# Values estimated by a neural network for materials that may not exist (not first-principles results)

Formula; Theory; Remark; Work of separation W_sep [J m⁻²]
Al2SiO5(001) with an Au(111) overlayer; ML-r²SCAN+rVV10; this method failed a lab check; 0.67
B-terminated MoB2(0001) with a RuAl(110) overlayer; ML-r²SCAN+rVV10; this method failed a lab check; 4.21
Ti-terminated Ti2SnC(0001) with a Pd(001) overlayer; ML-r²SCAN+rVV10; this method failed a lab check; 5.77
BaO(001) with a Pt(001) overlayer; ML-r²SCAN+rVV10; this method failed a lab check; 1.45
MgCO3(10−14) with a Co(0001) overlayer; ML-r²SCAN+rVV10; this method failed a lab check; 0.58
Si-terminated CoSi(111) with a V(110) overlayer; ML-r²SCAN+rVV10; this method failed a lab check; 4.83
PtCoO2(11−20) with a CuZn(110) overlayer; ML-r²SCAN+rVV10; this method failed a lab check; 2.31
Ti2N(101) with a Pt(111) overlayer; ML-r²SCAN+rVV10; this method failed a lab check; 4.48
NiSi2(110) with a Cr(110) overlayer; ML-r²SCAN+rVV10; this method failed a lab check; 3.90
Zr-terminated Zr2SnC(0001) with a Ba(110) overlayer; ML-r²SCAN+rVV10; this method failed a lab check; 1.77
Al-terminated AlB2(0001) with a TiN(001) overlayer; ML-r²SCAN+rVV10; this method failed a lab check; 1.56
B-terminated NbB2(0001) with a Rh(111) overlayer; ML-r²SCAN+rVV10; this method failed a lab check; 4.72
Mo2C(111) with an Ir(001) overlayer; ML-r²SCAN+rVV10; this method failed a lab check; 4.78
BaO-terminated BaSnO3(001) with a Ni(001) overlayer; ML-r²SCAN+rVV10; this method failed a lab check; 1.01
corundum-type In2O3(11−20) with an Ir(111) overlayer; ML-r²SCAN+rVV10; this method failed a lab check; 1.85
NiSi2(110) with an AgMg(110) overlayer; ML-r²SCAN+rVV10; this method failed a lab check; 2.06